| Compound | Symmetry | Method | Minimum plasma energy ħω_p [eV] |
|---|---|---|---|
| TiCoNi | P-3m1 | ML-r2SCAN | 2.87 |
| Nb3Ni4Bi4 | Immm | ML-r2SCAN | 1.71 |
| Sr12Y8Ga5Pd15 | Pmm2 | ML-r2SCAN | 1.26 |
| SrCu2As2 | C2/m | ML-r2SCAN | 2.20 |
| BaGe2Zr2 | I-42m | ML-r2SCAN | 1.92 |
| Ni3Mn4 | P6_3/m | ML-r2SCAN | 2.75 |
| LaInSb | P3m1 | ML-r2SCAN+rVV10 | 3.18 |
| Mg5Ga2Cu4Au3 | P-3m1 | ML-r2SCAN | 6.05 |
| Ba6MgSc | R-3m | ML-r2SCAN | 1.22 |
| Y2ZrZn5GePt10 | P4/mmm | ML-r2SCAN | 2.74 |
| BaIn2Ag | P4/mmm | ML-r2SCAN | 4.21 |
| Y3NiHf2 | I4/mmm | ML-r2SCAN+rVV10 | 1.95 |
| FeCoCu4Pt2 | P4/mmm | ML-r2SCAN | 4.76 |
| CaLa2Mg3Ni3 | I-4m2 | ML-r2SCAN | 2.45 |
| Pd2RhSe2 | P4/mbm | ML-r2SCAN | 2.96 |
| Sr2Ti2Pb | P4/mbm | ML-r2SCAN | 1.08 |
| La2Ni3ZnV4 | P-4m2 | ML-r2SCAN | 1.52 |
| LaFe4In6 | Fmm2 | ML-r2SCAN | 2.33 |
| Y2VSi6P12Rh12 | P-6 | ML-r2SCAN | 1.03 |
| Li3Nb3V4S12 | P63/mmc | ML-r2SCAN | 0.28 |
| Sc5RuRh4 | P4/mmm | ML-r2SCAN | 4.09 |
| CuPt4Te8 | R-3m | ML-r2SCAN | 2.43 |
| Ca6LaZn2 | C2/m | ML-r2SCAN | 1.87 |
| Hf2Pd3 | C2/m | ML-r2SCAN | 3.30 |